## a-ZrO2 covered by Nb3Be
ML-DFT-r2SCAN results
remark: a learned potential made the glass; this method failed a lab check
WF_eff: 3.92 eV

## orthorhombic Mg3Zn3SeS3O2 (Cmc21, No. 36)
ML-GW (G0W0@r2SCAN) results
predicted E_gap: 4.08 eV

## monoclinic Li2Ga7 (010) (Cm, No. 8)
ML-DFT-r2SCAN results
work function φ: 4.12 eV

## orthorhombic La2ScCuSb2Te5S3 (Cmc21, No. 36)
ML-DFT-HSE06 results
predicted E_gap: 0.98 eV

## rhombohedral Li2MgNb4S8 (R-3m, No. 166)
ML-DFT-HSE06 results
predicted E_gap: 0.87 eV

## a-Ga14Ge14Sb16Se56
ML-DFT-HSE06 results
remark: a learned potential made the glass
predicted Eg (without band tails): 2.03 eV

## triclinic Sr2ScTaTi2O10 (P-1, No. 2)
ML-DFT-HSE06 results
remark: without LO-TO splitting
ω_max(Γ): 864 cm⁻¹

## tetragonal Hf2Pt2InSb (I-42d, No. 122)
ML-DFT-r2SCAN results
modulus of rigidity (G): 68 GPa

## La6IrO12 (R-3)
ML-DFT-r2SCAN results
bulk modulus: 128 GPa

## rhombohedral strontium orthoborate (R-3c, No. 167), V_B center
ML-r2SCAN with HSE06 band edges results
remark: further charges may be stable
donor level (+1/0) above Ev: 1.76 eV

## amorphous Hf84Zr16 oxynitride with 33% N
ML-r2SCAN+rVV10 results
remark: a learned potential made the glass
energy of formation ΔEf: -3.02 eV/atom

## junction between GaAs and In0.1875Al0.3125Ga0.5As, coherently strained to (110)-oriented AlAs
ML-HSE06 + spin-orbit coupling results
remark: this method failed a lab check
electron barrier from the first layer into the second layer: 0.18 eV

## orthorhombic CaCl2(010)/hexagonal WSe2(0001)
ML-r2SCAN+rVV10 with HSE06 band edges results
hole barrier from the film into the substrate: -3.55 eV

## tetragonal C20H20S4Pb (I-4, No. 82)
ML-DFT-HSE06 results
predicted E_gap: 3.40 eV

## monoclinic Na3MnF7 (Cm, No. 8)
ML-r2SCAN+U+rVV10 and HSE06 results
optical dielectric constant: 2.12

## monoclinic BiMg2Au5S12 (P21/m, No. 11)
ML-r2SCAN+U results
predicted E_gap: 0.60 eV